Estimates, from a fitted model

ML-estimated enthalpy of formation [eV/atom]:
GaAlCl₆ | -1.6
Ca₀.₆₉Sr₀.₃₁WO₄ (I4₁/a) | -2.8
sodium thiocarbonate (C2/c) | -0.71
LaGeIr₂ | -0.75
SrH₂S₂ | -1.1
Ag₃YF₆ (C2/m) | -2.4
FeEu₃O₆ | -3.1
PtO3 | -0.25
HfGa2.7Fe0.3 | -0.45
Tc₃NaP₁₀ | -0.47
Au₆Pt₉Ag₄ | -0.01
HgNaF₃ | -2.1
Pb₉Ba₄ | -0.55
Ru₃Pd | 0.03
Al₅La₂ | -0.48
Al7GaO12 | -3.3
Pb₃Lu₅ | -0.62
Sr₀.₂₅Ca₀.₇₅S | -2.5
ZrEuTe₃ | -1.4
GeBi | 0.00
CdH₂ | 0.17
NiLa₃ | -0.21
Zr₄Rh₃Ni | -0.72
FeS₆O₁₃ | -1.2